Surrogate-model predictions

ML-HSE06 hybrid DFT predicts that the gallium–potassium complex ($\mathrm{Ga_{Al}}$–$\mathrm{K_{i}}$) in theta-Al$_2$O$_3$ (No. 12) (remark: shallow levels aren't counted) has a transition level below conduction band (+1/-1) of 0.64 eV.
surrogate HSE06 hybrid DFT gives Ag on Ge's site next to Ti on Ge's site in rutile GeO2 (P42/mnm) a binding energy (positive if they attract) (Fermi level at mid-gap) of 0.28 eV.
surrogate HSE06 hybrid DFT predicts that the copper–sodium complex ($\mathrm{Cu_{i}}$–$\mathrm{Na_{i}}$) in alpha-GaN (remark: shallow levels aren't counted) has a transition level above valence band (+3/+2) of 0.07 eV.
surrogate HSE06 hybrid DFT predicts that Mn on Hf's site next to W on Hf's site in monoclinic HfO2 (P21/c) has a binding energy (positive if they attract) (Mn_Hf(-1) + W_Hf(+1) → Mn_Hf–W_Hf(0)) of 1.05 eV.
surrogate HSE06 hybrid DFT predicts that the iodine–tin complex ($\mathrm{I_{N}}$–$\mathrm{Sn_{Al}}$) in wurtzite AlN (No. 186) (remark: shallow levels aren't counted) has a transition level above valence band (+3/+1) of 2.93 eV.
ML-predicted HSE06 hybrid DFT gives Se on Si's site next to interstitial Fe in diamond cubic Si (Fd-3m) (remark: shallow levels aren't counted) a transition level below conduction band (+2/+1) of 0.67 eV.
ML-estimated r2SCAN meta-GGA predicts that Cl migration by the vacancy mechanism in SiC (P63mc) (4H, on Si's site, paired with a vacancy of Si, charge -1) has a migration barrier of 4.71 eV.
ML-predicted r2SCAN meta-GGA gives migration of the $\mathrm{Cl_{O}}$–$\mathrm{V_{O}}$ pair in Y$_2$O$_3$ (No. 206) (bixbyite, q=+3) a migration barrier of 1.53 eV.